Surrogate-model predictions (not simulated directly)

| Crystal | Symmetry | Method | Remark | Result |
|---|---|---|---|---|
| HfH5N2RhO3 | Cm | ML-HSE | - | electronic permittivity 3.81 |
| In(101)/lithiophosphate-structured Li3PO4(110) stack | - | ML-r2SCAN+rVV10 with HSE06 band edges | - | electron barrier 4.43 eV |
| Ca5LaScGa4P4O24 | P-1 | ML-r²SCAN | - | predicted band gap 5.13 eV |
| a-Se0.41Sb0.33Mg0.26 | - | ML-r2SCAN+rVV10 | a learned potential made the glass | Young's modulus 36.2 GPa |